Approximate values: calculated results with some random noise added.

The conduction band offset of Al0.25Ga0.75N with respect to GaN that approximate r²SCAN assigns to the Al0.25Ga0.75N/GaN(0001) heterojunction is 0.3 eV.
The approximate r2SCAN (VASP, relaxed, cutoff ev: 450, force limit: 0.01, spin orbit: False) data give the dopant segregation energy referenced to the bulk for Sn_Si at the a-Ti0.33Si0.67/Si contact (plane 5, site 4, 4 Si neighbours, sample 4) as about -0.16 eV.
For I-42m Cu2CdSiTe4(001) on Fm-3m CaTe(100), the conduction band offset of Cu2CdSiTe4 with respect to CaTe expected from approximate r2SCAN+rVV10 with HSE06 band edges is -0.07 eV.
Using approximate r²SCAN, we find that the Q_d for diffusion of Cu-site Pt via Cu vacancies in fcc copper is about 2.19 eV.
For reference, the approximate PBE0 trap level E_t − E_v (-1/-2) for a N-for-O substitution next to an Y-for-Hf substitution in hafnium(IV) silicate (I41/amd, tetragonal) is about 3.22 eV.
Next is InP/In0.0625Ga0.9375As0.4375Sb0.5625 on InP(001), where approximate HSE06 + SOC puts the conduction band offset of In0.0625Ga0.9375As0.4375Sb0.5625 with respect to InP at 0.2 eV.
Within the approximate PBE0 approximation, the trap level E_t − E_v (+4/+2) for an O-on-N antisite defect next to a vacancy on the N sublattice in sinoite (disilicon dinitride oxide) (remark: O_N–v_N(+4) can rearrange into a lower defect; O_N–v_N(+4) may not be converged; at or just beyond a band edge in HSE06) takes the value about 0.1 eV.
Within the approximate r2SCAN+rVV10 with HSE06 band edges approximation, the valence band offset of SbI3 with respect to WSi2N4 for WSi2N4 on SbI3 (remark: this method failed a lab check: barrier for holes) takes the value about -1.07 eV.
Estimated segregation energy from bulk In0.5Ga0.5As for Se in place of As at the interface of In0.5Al0.5As on In0.5Ga0.5As(001) (0.72×10¹⁴ per cm²) (approximate r²SCAN): 0.06 eV.
With approximate HSE06 + SOC, the conduction band offset of ZnSe with respect to AlAs for AlAs/ZnSe on GaAs(110) (remark: this method failed a lab check: barrier for electrons) is about 0.12 eV.
